Surrogate-model predictions

crystal & method & remark & work of separation [J/m²] \\
\hline
Nb(110)/C-terminated W$_{2}$C(110) (ζ-Fe2N structure) interface & ML-estimated r2SCAN+rVV10 & this method has passed no lab check, and failed one on pairs that react & 4.54 \\
P6/mmm YCo5(0001) on F-43m GaSb(111)B & ML-estimated r2SCAN+rVV10 & this method failed a lab check: work of separation & 2.69 \\
film of AuZn(100) on YInO$_{3}$(10$\bar{1}$0) & ML-estimated r2SCAN+rVV10 & this method failed a lab check: work of separation & 1.67 \\
film of CrB(111) on Y$_{5}$Ge$_{3}$(10$\bar{1}$0) & ML-estimated r2SCAN+rVV10 & - & 3.18 \\
film of Nb$_{3}$B$_{2}$(100) on Ni$_{3}$P(110) & ML-estimated r2SCAN+rVV10 & - & 3.81 \\
film of TaGe$_{2}$(10$\bar{1}$0) on KErS$_{2}$(10$\bar{1}$4) & ML-estimated r2SCAN+rVV10 & this method failed a lab check: work of separation & 1.12 \\
film of NbAs$_{2}$(10$\bar{1}$) on CoSi(100) & ML-estimated r2SCAN+rVV10 & - & 1.79 \\
film of CaGa$_{4}$O$_{7}$(110) on CaF$_{2}$(110) & ML-estimated r2SCAN+rVV10 & - & 1.33 \\
film of Cu$_{2}$O(111) on trigonal La$_{2}$O$_{3}$(0001) & ML-estimated r2SCAN+rVV10 & - & 1.35 \\
film of CuS$_{2}$(100) on orthorhombic SrZrO$_{3}$(101) & ML-estimated r2SCAN+rVV10 & this method failed a lab check: work of separation & 0.71 \\
film of Ag(111) on Cr(100) & ML-estimated r2SCAN+rVV10 & - & 2.22 \\
P6/mmm LaGa2(10-12) on Fm-3m PbSe(100) & ML-estimated r2SCAN+rVV10 & this method failed a lab check: work of separation & 1.53 \\
film of TiB(001) on TaP(001) & ML-estimated r2SCAN+rVV10 & - & 4.31 \\
film of LaZn(100) on Sr$_{3}$Sn$_{2}$O$_{7}$(100) & ML-estimated r2SCAN+rVV10 & this method failed a lab check: work of separation & 1.31 \\
Fm-3m BaTe(100) on P4/nmm Bi2OS2(001) & ML-estimated r2SCAN+rVV10 & - & 0.37 \\
film of HfIr$_{3}$(100) on LaZn$_{5}$(0001) & ML-estimated r2SCAN+rVV10 & - & 4.69 \\
film of NbAs$_{2}$(001) on Ca(111) & ML-estimated r2SCAN+rVV10 & - & 2.97 \\
film of HfC(100) on PtSn$_{2}$(111) & ML-estimated r2SCAN+rVV10 & - & 1.08 \\
film of HoS(100) on NaCl(100) & ML-estimated r2SCAN+rVV10 & this method failed a lab check: work of separation & 0.87 \\
film of Tl(10$\bar{1}$1) on NiSi(001) & ML-estimated r2SCAN+rVV10 & - & 1.44 \\
film of Gd$_{2}$BiO$_{2}$(001) on V$_{2}$B$_{3}$(010) & ML-estimated r2SCAN+rVV10 & - & 2.64 \\
Na(110)/Ga$_{2}$O$_{3}$(100) (β-gallia structure) interface & ML-estimated r2SCAN+rVV10 & this method failed a lab check: a work of adhesion's change between two substrates & 0.8 \\
R-3m KSmS2(10-14) on Fm-3m Xe(110) & ML-estimated r2SCAN+rVV10 & - & 0.14 \\
film of PtSi(011) on Ge(111) & ML-estimated r2SCAN+rVV10 & this method failed a lab check: work of separation & 2.03 \\
film of SrF$_{2}$(110) on SrP(10$\bar{1}$0) & ML-estimated r2SCAN+rVV10 & - & 0.84 \\
film of VRh$_{3}$(100) on ZnSiAs$_{2}$(110) & ML-estimated r2SCAN+rVV10 & this method failed a lab check: work of separation & 3.16 \\
film of PrMg$_{2}$(110) on Na(100) & ML-estimated r2SCAN+rVV10 & - & 0.84 \\
film of HfN(100) on Hf(0001) & ML-estimated r2SCAN+rVV10 & - & 2.97 \\
P213 PtAl(111) on Fd-3m CoAl2O4(111) & ML-estimated r2SCAN+rVV10 & this method failed a lab check: work of separation & 2.12 \\
Cd(0001) on CaMoO4(112) (scheelite structure) & ML-estimated r2SCAN+rVV10 & this method failed a lab check: a work of adhesion's change between two substrates & 0.4 \\
film of SrNbO$_{3}$(100) on Ti$_{3}$AlC(110) & ML-estimated r2SCAN+rVV10 & - & 2.88 \\
R-3m RbLaSe2(10-14) on Fm-3m CdF2(110) & ML-estimated r2SCAN+rVV10 & - & 0.84 \\